- Hg0.0625Zn0.9375Se0.5Te0.5/In0.3125Al0.1875Ga0.5As on GaAs(001): ML-HSE06 with spin–orbit coupling (remark: this method failed a lab check) conduction band offset of In0.3125Al0.1875Ga0.5As with respect to Hg0.0625Zn0.9375Se0.5Te0.5 -0.41 eV
- AlxGa1−xSb (x = 0.1875)–InP heterointerface, strained to InP (110): ML-HSE06 with spin–orbit coupling (remark: this method failed a lab check) conduction band offset of InP with respect to Al0.1875Ga0.8125Sb -0.41 eV